Estimates for ideal, clean interfaces

ZnGeN$_2$ (100) on top of MgSiN$_2$ (100) was studied in estimated r2SCAN+rVV10, where its W$_{sep}$ equals 4.4 J m-2.
Within estimated r2SCAN+rVV10, Nb$_3$Si (110) on top of Cu (110) is found to have a W$_{sep}$ of 4 J m-2.
Within estimated r2SCAN+rVV10, NdMg$_2$ (111) on top of A15 W (111) is found to have a W$_{sep}$ of 3.6 J m-2.
ZrPtGe (001) on top of Ni$_3$P (110) was studied in estimated r2SCAN+rVV10, where its W$_{sep}$ equals 2.8 J m-2.
TaSi$_2$ (10$\bar{1}$0) on top of YF$_3$ (111) was studied in estimated r2SCAN+rVV10 (remark: this method failed a lab check: work of separation), where its W$_{sep}$ equals 1.3 J m-2.
Within estimated r2SCAN+rVV10, Ca$_3$WO$_6$ (010) on top of BaSiN$_2$ (010) is found to have a W$_{sep}$ of 0.7 J m-2.
ZrN (100) on top of BaS$_3$ (001) was studied in estimated r2SCAN+rVV10 (remark: this method failed a lab check: work of separation), where its W$_{sep}$ equals 1.4 J m-2.
AgGaSe$_2$ (110) on top of RbErO$_2$ (0001) was studied in estimated r2SCAN+rVV10, where its W$_{sep}$ equals 0.3 J m-2.